Machine-learning estimates for real and hypothetical materials (not calculations)

ML-r2SCAN+rVV10 run on BaTiF6(10-10) [R-3m] with a Ni3B(010) [Pnma] overlayer (remark: this method failed a lab check) finished: work of separation = 0.7 J/m²
ML-r2SCAN+rVV10 run on Nb3B4(001) [Immm] with a NbRh3(100) [Pm-3m] overlayer (remark: this method failed a lab check) finished: work of separation = 5.3 J/m²
ML-r2SCAN+rVV10 run on I41/amd Zr9S2(110) on P21/c La2SiO5(100) (remark: this method failed a lab check) finished: work of separation = 1.7 J/m²
ML-r2SCAN+rVV10 run on R-3 MgTiO3(01-12) on C2/c NdNbO4(22-1), fit 2 (remark: this method failed a lab check) finished: work of separation = 1.9 J/m²
ML-r2SCAN+rVV10 run on Fm-3m Cu(110) on P212121 GeF2(011) (remark: this method failed a lab check) finished: work of separation = 0.8 J/m²
ML-r2SCAN+rVV10 run on Cmcm ScSi(010) on Fm-3m Cu(111), fit 3 (remark: this method failed a lab check) finished: work of separation = 2.4 J/m²
ML-r2SCAN+rVV10 run on R-3m YOF(0001) on R-3c Ga2O3(0001) (remark: this method failed a lab check) finished: work of separation = 0.8 J/m²
ML-r2SCAN+rVV10 run on SrZrO3(110) [Pm-3m] with a TmIn3(110) [Pm-3m] overlayer (remark: this method failed a lab check) finished: work of separation = 1.5 J/m²
ML-r2SCAN+rVV10 run on MgV2O6(001) [C2/m] with an Ir(111) [Fm-3m] overlayer (remark: this method failed a lab check) finished: work of separation = 1.1 J/m²
ML-r2SCAN+rVV10 run on Bi2Te3(0001) [R-3m] with a Si3N4(10-10) [P63/m] overlayer (remark: this method failed a lab check) finished: work of separation = 0.7 J/m²
ML-r2SCAN+rVV10 run on P63/mmc Ru(0001) on Fm-3m Ac(111) (remark: this method failed a lab check) finished: work of separation = 3.2 J/m²
ML-r2SCAN+rVV10 run on P63/m Si3N4(0001) on P42/mmc PtS(112) (remark: this method failed a lab check) finished: work of separation = 2.0 J/m²
ML-r2SCAN+rVV10 run on Fm-3m SrS(100) on P63/mmc AuSn(0001) (remark: this method failed a lab check) finished: work of separation = 0.9 J/m²
ML-r2SCAN+rVV10 run on RbLuSe2(0001) [R-3m] with a TiN(100) [Fm-3m] overlayer (remark: this method failed a lab check) finished: work of separation = 0.2 J/m²
ML-r2SCAN+rVV10 run on NaHF2(11-20) [R-3m] with a KF(100) [Fm-3m] overlayer (remark: this method failed a lab check) finished: work of separation = 0.4 J/m²
ML-r2SCAN+rVV10 run on CoSi(100) [P213] with a Ti5Al2C3(0001) [R-3m] overlayer (remark: this method failed a lab check) finished: work of separation = 4.5 J/m²